compound & functional & remark & result \\
\hline
Ta(110) coating on ThO$_2$(110) & ML-r2SCAN+rVV10 & this method failed a lab check & work of separation W$_{sep}$ 1.62 J/m^2 \\
Pt$_3$Sc gate electrode on a-SiO$_2$ & ML-r2SCAN & a learned potential made the glass; this method failed a lab check & EWF 4.44 eV \\